Neural-network predictions for possibly hypothetical materials (not simulated directly)

When Y2GaZn3Al4 in P-4m2, tetragonal is calculated with ML-DFT (r2SCAN), the spectral reflectance R(λ) at 450 nm is 59.8 %. We ran ML-DFT (r2SCAN) on Sc6Al5Zn2Ag9 in Immm, orthorhombic and found that its spectral reflectance R(λ) at 450 nm is 47.1 %. When Sc2CuAl in P4/mmm is calculated with ML-DFT (r2SCAN), the spectral reflectance R(λ) at 450 nm is 46.6 %. When ordered Sr0.8Ca1.2AgSn4Au3 in P-4m2, tetragonal is calculated with ML-DFT (r2SCAN), the spectral reflectance R(λ) at 450 nm is 51.8 %. We ran ML-DFT (r2SCAN) on La5Hf7GaAu3 in Imm2, orthorhombic and found that its spectral reflectance R(λ) at 450 nm is 55.1 %. When Mn4Rh4Ir5 in I4/m, tetragonal is calculated with ML-DFT (r2SCAN), the spectral reflectance R(λ) at 450 nm is 68.3 %. We ran ML-DFT (r2SCAN) on Fe9Sb5O5 in P4/n, tetragonal and found that its spectral reflectance R(λ) at 450 nm is 45.1 %. We ran ML-DFT (r2SCAN) on K2Co6Sn2Bi2S9 in R-3m and found that its spectral reflectance R(λ) at 450 nm is 39.6 %. We ran ML-DFT (r2SCAN) on HfNb3Te6 in P6_3/mcm, hexagonal and found that its spectral reflectance R(λ) at 450 nm is 41.2 %. When Ba4Ca9Mg3RhAu3 in P4mm, tetragonal is calculated with ML-DFT (r2SCAN), the spectral reflectance R(λ) at 450 nm is 52.4 %. When LiNi6Ge6 in P6/mmm is calculated with ML-DFT (r2SCAN), the spectral reflectance R(λ) at 450 nm is 44.5 %. When LaNdBi5Pd in Pm-3m, cubic is calculated with ML-r2SCAN+rVV10, the spectral reflectance R(λ) at 450 nm is 57.1 %. When TiV2CrSbAs3 in P2/m, monoclinic is calculated with ML-DFT (r2SCAN), the spectral reflectance R(λ) at 450 nm is 46.6 %. We ran ML-DFT (r2SCAN) on Y3Mg21Si32Ni14Pd2 in P2_12_12_1, orthorhombic and found that its spectral reflectance R(λ) at 450 nm is 50.3 %. We ran ML-DFT (r2SCAN) on Y2Zr3Sc3Nb2N10 in P4/nmm, tetragonal and found that its spectral reflectance R(λ) at 450 nm is 18.9 %. When CaPt4Ge2 in P4_2/mnm, tetragonal is calculated with ML-DFT (r2SCAN), the spectral reflectance R(λ) at 450 nm is 52.2 %.